Surrogate-model predictions

ML-estimated r2SCAN+rVV10 run on film of R32 Ni3Se2(11-20) on P42/mnm GeO2(110) (remark: this method failed a lab check: work of separation) finished: W_sep = 1.52 J/m2
ML-estimated r2SCAN+rVV10 run on film of P63/mmc NbSe2(0001) on Pm-3m LaZn(111) finished: W_sep = 2.06 J/m2
ML-estimated r2SCAN+rVV10 run on Pnma PtGe(011) on R-3m PtCoO2(0001) finished: W_sep = 4.02 J/m2
ML-estimated r2SCAN+rVV10 run on Pm-3m VRh3(100) on Fm-3m LaSe(100) finished: W_sep = 2.64 J/m2
ML-estimated r2SCAN+rVV10 run on Im-3m W(111) on Fm-3m Ir(110) finished: W_sep = 6.93 J/m2
ML-estimated r2SCAN+rVV10 run on film of Pm-3m PdCu3(110) on Fd-3m Gd2Sn2O7(110) (remark: this method failed a lab check: work of separation) finished: W_sep = 1.45 J/m2
ML-estimated r2SCAN+rVV10 run on film of Pmmn Cu3Sn(100) on P42/mnm NiF2(110) (remark: this method failed a lab check: work of separation) finished: W_sep = 0.65 J/m2
ML-estimated r2SCAN+rVV10 run on film of P63/mmc Lu(0001) on Fddd Ag2SO4(001) (remark: this method failed a lab check: work of separation) finished: W_sep = 3.29 J/m2
ML-estimated r2SCAN+rVV10 run on P6/mmm ThNi2(0001) on P63/mmc Co(0001) finished: W_sep = 4.05 J/m2
ML-estimated r2SCAN+rVV10 run on film of Fm-3m NiSi2(111) on R-3c TeO3(0001) (remark: this method failed a lab check: work of separation) finished: W_sep = 4.51 J/m2
ML-estimated r2SCAN+rVV10 run on K(110) deposited on orthorhombic perovskite-type LaGaO3(100) (remark: this method failed a lab check: a work of adhesion's change between two substrates) finished: W_sep = 0.76 J/m2
ML-estimated r2SCAN+rVV10 run on Al(001) deposited on Y-ended aluminium diboride-type YB2(11−21) (remark: this method has passed no lab check, and failed one on pairs that react) finished: W_sep = 2 J/m2
ML-estimated r2SCAN+rVV10 run on film of Fm-3m TiN(100) on P63/mmc NiSb(10-11) finished: W_sep = 1.98 J/m2
ML-estimated r2SCAN+rVV10 run on film of R-3m KYS2(0001) on P-3m1 La2O3(01-11) finished: W_sep = 0.35 J/m2
ML-estimated r2SCAN+rVV10 run on film of P-62m TaN(11-20) on Fm-3m Ag(100) finished: W_sep = 1.58 J/m2
ML-estimated r2SCAN+rVV10 run on film of P4/mmm MnAl(001) on P63/mmc AuSn(10-11) finished: W_sep = 2.69 J/m2
ML-estimated r2SCAN+rVV10 run on film of Fm-3m Ir2P(111) on Pmn21 Ag3PSe4(010) (remark: this method failed a lab check: work of separation) finished: W_sep = 1.59 J/m2
ML-estimated r2SCAN+rVV10 run on film of P63mc ZnS(10-10) on P63/mmc LaSeF(10-12) finished: W_sep = 0.78 J/m2
ML-estimated r2SCAN+rVV10 run on film of R-3m Sr2NBr(0001) on R-3m Sr2NI(0001) finished: W_sep = 1.1 J/m2
ML-estimated r2SCAN+rVV10 run on R-3m BaTiF6(11-20) on Fm-3m Xe(111) finished: W_sep = 0.11 J/m2
ML-estimated r2SCAN+rVV10 run on film of P-3m1 Ag2F(01-11) on I-42m Cu2CdSiTe4(001) (remark: this method failed a lab check: work of separation) finished: W_sep = 0.79 J/m2
ML-estimated r2SCAN+rVV10 run on film of Fm-3m Al(110) on I-4 Zr3Te(110) finished: W_sep = 3.86 J/m2
ML-estimated r2SCAN+rVV10 run on Pm-3m YMg(100) on P4/mmm MnIr(101) finished: W_sep = 3.1 J/m2
ML-estimated r2SCAN+rVV10 run on film of Fd-3m ZnAl2O4(100) on P4mm BaTiO3(100) finished: W_sep = 2.34 J/m2
ML-estimated r2SCAN+rVV10 run on film of Fddd TiSi2(010) on Cmcm YSi(010) finished: W_sep = 2.2 J/m2
ML-estimated r2SCAN+rVV10 run on P63/mmc Zr2InN(0001) on R-3m NaLuS2(0001) (remark: this method failed a lab check: work of separation) finished: W_sep = 0.54 J/m2
ML-estimated r2SCAN+rVV10 run on film of C2/m CuAl(11-2) on Pm-3m NdZn(110) finished: W_sep = 2.53 J/m2
ML-estimated r2SCAN+rVV10 run on I4/mmm In(110) on C2/m Ni3Sn4(001) finished: W_sep = 1.5 J/m2
ML-estimated r2SCAN+rVV10 run on film of Pnma SrSnO3(001) on Fm-3m Na2Se(110) finished: W_sep = 0.96 J/m2
ML-estimated r2SCAN+rVV10 run on Cmcm ZrSi2(010) on Amm2 KNbO3(100) (remark: this method failed a lab check: work of separation) finished: W_sep = 0.7 J/m2
ML-estimated r2SCAN+rVV10 run on film of Fm-3m LaSe(100) on R-3m BaSiF6(10-10) (remark: this method failed a lab check: work of separation) finished: W_sep = 0.53 J/m2
ML-estimated r2SCAN+rVV10 run on film of P63/mmc Lu(10-10) on Im-3m W(110) finished: W_sep = 3.92 J/m2